Predictions of a model fitted to DFT (not first-principles results).

Calculations on SnPdMg₆ (P4/mmm) with ML-DFT-r2SCAN yield an imaginary part of the interband dielectric function at 5 eV of 2.84. Calculations on Cs₃YGa₂RhAu₄ (Immm) with ML-DFT-r2SCAN yield a DOS at EF of 0.477 per eV per atom. Calculations on the Al-terminated LiAlO₂(101)–Pt(001) interface with ML-r2SCAN+rVV10 (remark: this method failed a lab check) yield an equilibrium wetting angle θeq of 111 °. Calculations on Ca₃Ta₂MoO₉ (P3̄m1) with ML-r2SCAN+U yield a charge-current spin polarization Pj of -98 %. Calculations on Cr₆Cu₃Ir₁₀Rh₅ (R3m) with ML-DFT-r2SCAN yield a Poisson's ratio (μ) of 0.270. Calculations on Ca₇NdNi₂O₁₂ (R3) with ML-r2SCAN+U (remark: 4f moments left out) yield a highest magnetic moment on any atom of 1.11 μ_B. With ML-DFT-r2SCAN, we obtain for AmTiSn₂ (R3̄m) a width of the hyperbolic frequency range of 0.000 eV. With ML-r2SCAN+rVV10, we obtain for Y₂TeSe₂ (Pnma) an electron effective mass along c of 0.50 m₀. With ML-r2SCAN shifted to the HSE06 gap, we obtain for Ti₃Zn₃SeO₁₂ (P1) a direct-transition absorption coefficient α(589 nm) of 0.0 per μm. Calculations on Ca₄Mg₈Ir₃Se₆N₃ (C2) with ML-r2SCAN+rVV10 yield an E_coh of 4.34 eV per atom. Calculations on Zr2Ru2SbSi (Pmc21) with ML-DFT-r2SCAN yield a theoretical density of 8.41 g/cm3. With ML-r2SCAN+rVV10, we obtain for CuTe (P-3m1) a minimum reflectance of the dip of 11.3 %. Calculations on the neutral In vacancy in InAlSb₂ (R3m) (at the In-rich extreme) with ML-r2SCAN+rVV10 yield a variation of the total magnetic moment of 0.22 μ_B. Calculations on Sc₁₂TaIn₄Ru₉ (F4̄3m) with ML-DFT-r2SCAN yield an intensity reflection coefficient at 550 nm of 49.1 %. Calculations on Sr₂ZnCoO₄ (Pmc2₁) with ML-r2SCAN+U yield a min(E_non-FM) − EFM of -38 meV per magnetic atom. With ML-r2SCAN with HSE06 band edges, we obtain for the Mn vacancy in BaMn(LiO₃)F (P6̄) (defect formation energy minimized over growth conditions) (remark: further charges may be stable) a formation energy at the VBM for charge state +2 of 2.90 eV.